| Compound | Symmetry | System | Functional | Remark | Result |
|---|---|---|---|---|---|
| InMg<sub>3</sub>Sb<sub>3</sub>(001) slab | Cmce | - | an ML model of the study of adsorption in HSE06 (starting from r2SCAN+rVV10's structures) | - | adsorption energy of O by HSE06 0.3 eV |
| In2AsN | P3 | neutral N vacancy, N-rich | ML-r2SCAN meta-GGA | - | defect formation energy 0.8 eV |
| Hg<sub>2</sub>NiRh<sub>5</sub>Ti<sub>7</sub> | I4mm | - | ML-r2SCAN meta-GGA | - | estimated band gap 0.0 eV |
| MoNdCaKO6(210) | F-43m, No. 216 | - | ML-r2SCAN meta-GGA | 4f levels left out | ionization potential 5.0 eV |
| Mg | P6<sub>3</sub>/mmc | dilute-limit Ta incorporation | ML-r2SCAN meta-GGA | - | heat of solution from its element 1.6 eV |
| tetragonal Nb<sub>3</sub>Si<sub>2</sub>(111) deposited on cubic Si(100), lattice match 3 | - | - | ML-r2SCAN+rVV10 | this method failed a lab check | work of separation 3.1 J/m² |
| amorphous Al82Y18 oxide | - | - | an ML model of a learned potential | - | density 3.4 g/cm³ |
| CuGaMgSe<sub>3</sub>(130) slab | Cc | - | ML-r2SCAN+rVV10 | - | ionization potential 5.3 eV |
| amorphous Si62Sc38 oxynitride with 11% N | - | - | ML-r2SCAN meta-GGA | a learned potential made the glass | formation energy -3.0 eV/atom |
| AgAlO<sub>6</sub>Sn<sub>2</sub> | C2/c | T/K = 300 | ML-r2SCAN meta-GGA | - | isotopically pure lattice thermal conductivity 1.6 W/(m K) |
| Al<sub>2</sub>GeTe | Pna2<sub>1</sub> | - | ML-r2SCAN meta-GGA | - | bulk modulus 55 GPa |
| La4Zr3H3N9 | P63/mmc | - | ML-r2SCAN meta-GGA | - | mean electron mass 0.8 electron masses |
| ordered Cs<sub>0.25</sub>K<sub>0.5</sub>Na<sub>0.25</sub>Ge<sub>0.5</sub>Si<sub>0.5</sub>(001) slab | Pnma | - | ML-r2SCAN meta-GGA | - | ionization potential 2.5 eV |
| PdIn on ZnO(0001) | - | - | ML-r2SCAN meta-GGA | - | interface energy 1.1 J/m² |
| GaS<sub>3</sub>Sb | Cc | Si<sub>Sb</sub> | ML-r2SCAN+rVV10 with HSE06 band edges | further charges may be stable | transition level above valence band (0/-1) 1.3 eV |
| SiGe (Ge content 87.5%)–HgZnS (Hg content 56.25%) heterointerface grown on GaAs(001) | - | - | ML-HSE06 + SOC | this method failed a lab check | electron barrier from the first layer into the second -0.8 eV |
| NdTm3Pt4SeS9 | Cc | evaluated at temperature T = 300 K | ML-r2SCAN+rVV10 | - | isotopically pure lattice thermal conductivity 1.3 W/(m K) |
| amorphous SiO<sub>2</sub> with a Mg<sub>3</sub>Mo metal gate | - | - | ML-r2SCAN meta-GGA | a learned potential made the glass | unrelaxed work of separation 1.2 J/m² |
| Rb3ULa2P6 | C2/m | - | ML-r2SCAN+rVV10 | - | hole mass 1.7 m_e |
| CaZrO3 | Pnma | Al on Zr's site | ML-HSE06 hybrid DFT | further charges may be stable | transition level above valence band (0/-1) 0.9 eV |
| Zn3TiO5 | P-3c1 | (10-10) surface | ML-r2SCAN meta-GGA | - | surface energy 1.1 J/m² |
| CaMoO<sub>4</sub> | P2<sub>1</sub>3 | - | ML-r2SCAN+U+rVV10 | - | estimated band gap 4.6 eV |
| amorphous B<sub>0.51</sub>Si<sub>0.49</sub>O<sub>0.766</sub>N<sub>0.653</sub> | - | - | ML-r2SCAN meta-GGA | a learned potential made the glass | static dielectric constant 4.8 |
| CuGaSi3GeSe7 | C2221, No. 20 | - | ML-r2SCAN+rVV10 | - | mean electron mass 0.5 electron masses |
| Ni<sub>2</sub>Si(100) with a CuPd(110) overlayer | - | - | ML-r2SCAN+rVV10 | this method failed a lab check | work of separation 3.5 J/m² |
| β-Al<sub>0.75</sub>In<sub>0.5</sub>Ga<sub>0.75</sub>O<sub>3</sub>–β-AlGaO<sub>3</sub> heterointerface grown on β-Al<sub>0.5</sub>In<sub>0.5</sub>GaO<sub>3</sub>(−201) | - | - | an ML model of a dielectric-dependent hybrid + SOC | this method failed a lab check | electron barrier from the first layer into the second 0.4 eV |
| Ge(110)–Pt<sub>3</sub>Zn interface | - | - | ML-r2SCAN meta-GGA | - | interface energy -0.4 J/m² |
| R32 Ni3S2(01-12) on P21/c TaON(100) | - | - | ML-r2SCAN+rVV10 with HSE06 band edges | this method failed a lab check | electron barrier 0.5 eV |
| Mg<sub>3</sub>MoN<sub>4</sub> | Pmn2<sub>1</sub> | Pt<sub>Mg</sub> | ML-HSE06 hybrid DFT | further charges may be stable | transition level above valence band (+1/0) 1.5 eV |
| CuSe<sub>2</sub>Y | Pnma | V<sub>Cu</sub> (q = 0), Cu-rich limit | ML-r2SCAN+rVV10 | - | defect formation energy 0.3 eV |
| AlHf<sub>4</sub>N<sub>3</sub> | Pm-3m | Al–Hf antisite pair, charge: 0 | ML-r2SCAN meta-GGA | - | energy to exchange two nearby atoms 2.2 eV |
| amorphous 46Ta<sub>2</sub>O<sub>5</sub>-34Al<sub>2</sub>O<sub>3</sub>-20La<sub>2</sub>O<sub>3</sub> (mol%) | - | - | an ML model of a learned potential | - | density 6.1 g/cm³ |